Surrogate-model predictions

Task: estimate the ML-r²SCAN result for diffusion of Si-site H via Si vacancies in 4H-carborundum (q = -1).
Answer: migration barrier 4.26 eV

Task: estimate the ML-r²SCAN result for interstitial Se diffusion in hexagonal lanthanum sesquioxide (q = +6).
Answer: migration barrier 2.33 eV

Task: estimate the ML-estimated r²SCAN result for interstitial Co diffusion in anatase titanium(IV) oxide (q = +1).
Answer: migration barrier 0.72 eV

Q: What does ML-predicted HSE06 give for interstitial In diffusion in fluorite-type calcium difluoride (q = +3)?
A: The migration barrier is 2.3 eV.